Machine-learning estimates, not calculations

Task: estimate the ML-predicted r²SCAN+rVV10 result for cubic Fe$_3$O$_4$(100) on top of tetragonal ThOSe(001) (remark: this method failed a lab check: work of separation).
Answer: interfacial work of separation 1 J m-2

Task: estimate the ML-predicted r²SCAN+rVV10 result for tetragonal TaAs(101) on top of hexagonal Ta$_4$AlC$_3$(0001).
Answer: interfacial work of separation 3.83 J m-2

Q: What does ML-predicted r²SCAN+rVV10 give for P21/m Pt6Si5(001) on R-3 CaSnF6(01-12) (remark: this method failed a lab check: work of separation)?
A: The interfacial work of separation is 0.59 J m-2.

Q: What does ML-predicted r²SCAN+rVV10 give for R-3c LaCuO3(11-20) on P63/mmc Zn(0001)?
A: The interfacial work of separation is 1.83 J m-2.

Task: estimate the ML-predicted r²SCAN+rVV10 result for rhombohedral PdCoO$_2$(01$\bar{1}$2) on top of 1T'-MoTe$_2$(001).
Answer: interfacial work of separation 0.78 J m-2

Q: What does ML-predicted r²SCAN+rVV10 give for cubic ZrRu(110) on top of β′-TaRu(110)?
A: The interfacial work of separation is 4.74 J m-2.

Q: What does ML-predicted r²SCAN+rVV10 give for Pm-3m Ni3Si(100) on Fm-3m TiC(100)?
A: The interfacial work of separation is 3.8 J m-2.

Q: What does ML-predicted r²SCAN+rVV10 give for rhombohedral NaLuS$_2$(10$\bar{1}$4) on top of tetragonal BaMoO$_4$(112)?
A: The interfacial work of separation is 0.83 J m-2.

Q: What does ML-predicted r²SCAN+rVV10 give for tetragonal FeNi(101) on top of hexagonal Sr(0001)?
A: The interfacial work of separation is 2.1 J m-2.

Q: What does ML-predicted r²SCAN+rVV10 give for tetragonal Dy$_2$O$_2$Te(101) on top of orthorhombic RuSb$_2$(010)?
A: The interfacial work of separation is 0.64 J m-2.

Q: What does ML-predicted r²SCAN+rVV10 give for Pa-3 PdSb2(100) on Fm-3m KCl(100) (remark: this method failed a lab check: work of separation)?
A: The interfacial work of separation is 0.21 J m-2.

Q: What does ML-predicted r²SCAN+rVV10 give for I4/mcm Ni2B(110) on Cmcm AgCuS(100) (remark: this method failed a lab check: work of separation)?
A: The interfacial work of separation is 2.53 J m-2.

Q: What does ML-predicted r²SCAN+rVV10 give for I4/mcm Ta2Ni(101) on P21/c Ca3WO6(10-1) (remark: this method failed a lab check: work of separation)?
A: The interfacial work of separation is 2.24 J m-2.

Q: What does ML-predicted r²SCAN+rVV10 give for B2 HoMg(100) on top of tetragonal ZnCN$_2$(110) (remark: this method failed a lab check: work of separation)?
A: The interfacial work of separation is 1.89 J m-2.

Task: estimate the ML-predicted r²SCAN+rVV10 result for Pnma YAlO3(100) on R-3c LaAlO3(10-14).
Answer: interfacial work of separation 3.99 J m-2

Q: What does ML-predicted r²SCAN+rVV10 give for cubic RhSi(110) on top of cubic GaN(110) (remark: this method failed a lab check: work of separation)?
A: The interfacial work of separation is 2.87 J m-2.

Task: estimate the ML-predicted r²SCAN+rVV10 result for fcc Ag(111) on top of bcc Na(111).
Answer: interfacial work of separation 1.07 J m-2

Q: What does ML-predicted r²SCAN+rVV10 give for cubic SrHg(110) on top of fluorite CaF$_2$(111) (remark: this method failed a lab check: work of separation)?
A: The interfacial work of separation is 0.51 J m-2.

Task: estimate the ML-predicted r²SCAN+rVV10 result for P6/mmm ScB2(11-20) on P63/mmc NiSb(10-10).
Answer: interfacial work of separation 2.05 J m-2

Task: estimate the ML-predicted r²SCAN+rVV10 result for cubic TaN(100) on top of α-Po(100).
Answer: interfacial work of separation 1.19 J m-2

Q: What does ML-predicted r²SCAN+rVV10 give for Ga(010) on TiO2(100) (rutile structure) (remark: this method failed a lab check: a work of adhesion's change between two substrates)?
A: The interfacial work of separation is 0.53 J m-2.

Task: estimate the ML-predicted r²SCAN+rVV10 result for Fm-3m LaMg3(110) on Pm-3n W(110).
Answer: interfacial work of separation 3.3 J m-2

Task: estimate the ML-predicted r²SCAN+rVV10 result for cubic YMg(100) on top of fcc Pt(100).
Answer: interfacial work of separation 4.95 J m-2

Task: estimate the ML-predicted r²SCAN+rVV10 result for tetragonal TaP(001) on top of hexagonal Nb$_3$S$_4$(10$\bar{1}$0).
Answer: interfacial work of separation 3.23 J m-2